# Approximate values from a learned model for possibly hypothetical materials (not first-principles results)

C19H16FN3O [P-1] / ML-r2SCAN+rVV10 shifted to the HSE06 gap / birefringence at long wavelengths: 0.40
Sr4GeO6 [Cc] / ML-r2SCAN+rVV10 shifted to the HSE06 gap / birefringence at long wavelengths: 0.0145
CsSbO(SO4)2 [Pnma] / ML-r2SCAN shifted to the HSE06 gap / birefringence at long wavelengths: 0.0230
Sr2CaCu2HgO6 [P4/mmm] / ML-r2SCAN shifted to the HSE06 gap / birefringence at long wavelengths: 0.38